# Estimates from a network trained on simulations for materials that may not exist (not first-principles results)

BiSnSbO6 (P-31c), N on O's site | ML-r2SCAN with HSE06 band edges (remark: further charges may be stable) | (0/1-) defect level above the top of the valence band 1.14 eV
hexagonal Mg2Ni (P6_3/mmc), pair of Ni_Mg and Mg_Ni antisite defects, charge: 0 | ML-r2SCAN | total energy change on exchanging the positions of two nearby atoms 1.27 eV
monoclinic ScV2O6 (Cm) | ML-r2SCAN | clamped-ion permittivity ε∞ computed with the r2SCAN functional 5.55
monoclinic CaScSrSbO6 (Pc) | ML-r2SCAN+rVV10 | estimated VBM–CBM gap 4.63 eV
Pd3AgSi (P-1) | ML-r2SCAN | estimated VBM–CBM gap 0.00 eV
Hf5Si3 in contact with InAlAs2 (110) | ML-r2SCAN | specific interfacial energy 0.69 J m⁻²
triclinic Th2Cr3SbSe8 (P-1), pair of Cr_Se and Se_Cr antisite defects, charge: 0 | ML-r2SCAN | total energy change on exchanging the positions of two nearby atoms 4.57 eV
trigonal BaOs2O6 (P-31m) | ML-r2SCAN | static εr 15.6
hexagonal Sc3Ga (P6_3/mmc) | ML-r2SCAN | E_f -0.39 eV per atom
trigonal Pr4Mn2As5 (P-3m1) | ML-r2SCAN | G-modulus 43.9 GPa
cubic Ti (P4_132), dilute limit of Zr doping | ML-r2SCAN | enthalpy of dissolution of the solute from its elemental form 0.35 eV
monoclinic RbSnBrF2 (Cm) | ML-r2SCAN+rVV10 | effective mass of holes 1.75 m_0